{"formula": "SnO2-In2O3-Al2O3 glass (molar ratio 81:15.5:3.6)", "xc": "ML-r²SCAN+rVV10", "remark": "a learned potential made the glass", "energy of formation ΔEf [eV per atom]": -1.83}
{"formula": "crystalline YIrN2/amorphous Al2O3 stack, interfacial oxygen 7 nm⁻²", "xc": "ML-DFT-r2SCAN", "remark": "a learned potential made the glass", "unrelaxed work of separation [J m⁻²]": 3.05}
{"formula": "CaMnO3(001) (Pnma) on LaPb3(110) (Pm-3m)", "xc": "ML-r²SCAN+rVV10", "remark": "this method failed a lab check", "W_sep [J m⁻²]": 2.51}
{"formula": "Pt(111) (Fm-3m) on AlGaN2(010) (Pmc21) [wurtzite (10-10)], lattice match 3", "xc": "ML-r²SCAN+rVV10 with HSE06 band edges", "remark": "this method failed a lab check", "electron barrier height [eV]": 2.49}